Surrogate-model predictions

Pa(110) [I4/mmm]/CoSi2(111) [Fm-3m] stack
functional: ML-estimated r²SCAN+rVV10
work of separation: 3.89 J/m²